amorphous Ge0.8Sc0.2O1.9 on monolayer WSe2 was studied in ML-r2SCAN with hybrid band edges (remark: a learned potential made the glass; this method failed a lab check), where its ΔE<sub>c</sub> (Ge<sub>0.8</sub>Sc<sub>0.2</sub>O<sub>1.9</sub> relative to WSe<sub>2</sub>) equals 0.06 eV.
GaN with an amorphous Al<sub>0.7</sub>Zr<sub>0.3</sub>O<sub>1.2</sub>N<sub>0.3</sub> overlayer was studied in ML-r2SCAN with hybrid band edges (remark: a learned potential made the glass; this method failed a lab check), where its ΔE<sub>c</sub> (Al<sub>0.7</sub>Zr<sub>0.3</sub>O<sub>1.2</sub>N<sub>0.3</sub> relative to GaN) equals 1.70 eV.
the La<sub>0.5</sub>Y<sub>0.5</sub>Sc<sub>0.75</sub>Lu<sub>0.25</sub>O<sub>3</sub>/KNbO<sub>3</sub> interface on a (001) KTaO<sub>3</sub> substrate was studied in an ML model of a dielectric-dependent hybrid + spin-orbit coupling (remark: this method failed a lab check), where its valence band offset (La<sub>0.5</sub>Y<sub>0.5</sub>Sc<sub>0.75</sub>Lu<sub>0.25</sub>O<sub>3</sub> relative to KNbO<sub>3</sub>) equals 0.11 eV.
BaGa/amorphous HfSiO<sub>4</sub> was studied in ML-r²SCAN (remark: a learned potential made the glass; this method failed a lab check), where its effective work function equals 3.62 eV.
Na<sub>4</sub>MgO<sub>3</sub> (P-1) was studied in ML-r2SCAN+rVV10, where its formation energy from the elements equals -1.77 eV atom⁻¹.
bilayer ScBr3 was studied in ML-r2SCAN+rVV10 (remark: this method failed a lab check), where its interlayer separation energy equals 0.179 J m⁻².
β-LuScO3/β-Al1.5Ga0.5O3 on β-In0.25Ga1.75O3(010) was studied in an ML model of a dielectric-dependent hybrid + spin-orbit coupling (remark: this method failed a lab check), where its valence band offset (β-LuScO<sub>3</sub> relative to β-Al<sub>1.5</sub>Ga<sub>0.5</sub>O<sub>3</sub>) equals 0.60 eV.
a Na<sub>2</sub>PtO<sub>2</sub> (011) [Immm]/SiC<sub>2</sub>N<sub>4</sub> (111) [Pn-3m] stack was studied in ML-r2SCAN+rVV10 with HSE06 band edges, where its valence band offset (Na<sub>2</sub>PtO<sub>2</sub> relative to SiC<sub>2</sub>N<sub>4</sub>) equals 1.87 eV.
Within ML-r²SCAN, KMg<sub>9</sub>CN<sub>7</sub> (Pnma) is found to have an electronic contribution to the dielectric constant from r2SCAN of 4.66.
Within ML-r2SCAN+rVV10 with HSE06 band edges, Fm-3m ScAs(100) on Fm-3m PbS(100) (remark: this method failed a lab check) is found to have a Schottky barrier Φ<sub>n</sub> of -0.08 eV.
the β-Al<sub>1.5</sub>In<sub>0.25</sub>Ga<sub>0.25</sub>O<sub>3</sub>/β-Al<sub>1.25</sub>In<sub>0.5</sub>Ga<sub>0.25</sub>O<sub>3</sub> interface on a (010) β-Ga<sub>2</sub>O<sub>3</sub> substrate was studied in an ML model of a dielectric-dependent hybrid + spin-orbit coupling (remark: this method failed a lab check), where its valence band offset (β-Al<sub>1.5</sub>In<sub>0.25</sub>Ga<sub>0.25</sub>O<sub>3</sub> relative to β-Al<sub>1.25</sub>In<sub>0.5</sub>Ga<sub>0.25</sub>O<sub>3</sub>) equals -0.04 eV.
Ba<sub>3</sub>Ti<sub>2</sub>PdO<sub>9</sub> (P-3m1) (at 300 K) was studied in ML-r2SCAN+U, where its isotopically pure lattice thermal conductivity equals 5.0 W/m-K.
Within ML-r²SCAN, the neutral O vacancy in SrCd<sub>2</sub>O<sub>3</sub> (Pmmn) (O-rich) is found to have a ΔE<sub>f</sub> of 3.36 eV.
Na<sub>9</sub>Ca<sub>4</sub>Nb<sub>3</sub>Hg<sub>2</sub>O<sub>18</sub> (Fddd) was studied in ML-r²SCAN, where its formation energy from the elements equals -2.35 eV atom⁻¹.
Within ML-r²SCAN, Fe2RuHg (P42/mcm) is found to have a predicted energy gap of 0.00 eV.
Within ML-r2SCAN+rVV10, MnNb<sub>3</sub>S<sub>8</sub> (R3m) is found to have a formation energy from the elements of -1.07 eV atom⁻¹.